Neural-network predictions:

Bi₂Ti₈Lu₃Y₇O₃₄ in Pmmm, #47 was studied in ML-r²SCAN (remark: without LO-TO splitting), where its highest optical phonon frequency at Γ equals 815 1/cm.